Surrogate-model predictions

[surrogate r2SCAN+rVV10] Pnma Co2Si(001) on R-3m MgCN2(11-20) (remark: this method failed a lab check: work of separation): ideal work of separation = 0.9 J m⁻²
[surrogate r2SCAN+rVV10] Zr5Te4(110) on a Pd2B(010) substrate: ideal work of separation = 1.8 J m⁻²